- KLi10Ga3F20 [Cmmm, orthorhombic]: ML-r2SCAN shifted to the HSE06 gap optical absorption edge at 10 μm⁻¹ (direct transitions only) 9.9 eV
- RaAg2GeSe4 [I-42m, tetragonal]: ML-r2SCAN+rVV10 shifted to the HSE06 gap optical absorption edge at 10 μm⁻¹ (direct transitions only) 2.8 eV